A fitted model's guesses for known or invented materials:

compound & symmetry & theory & remark & result \\
\hline
CeMgNiO$_{4}$ (cerium magnesium nickel oxide) & No. 113 & ML-r²SCAN+U and HSE06 & - & electronic permittivity 4.78 \\
c-BN(001) contacted by YTe & - & ML-r²SCAN with HSE06 band edges & this method failed a lab check & electron barrier 3.13 eV \\
CdS(000-1) contacted by RhGe & - & ML-r²SCAN & - & interface energy 1.11 J/m² \\
KNa2InS3 & P1 & ML-r²SCAN+rVV10 & - & hole mass 2.83 m_e \\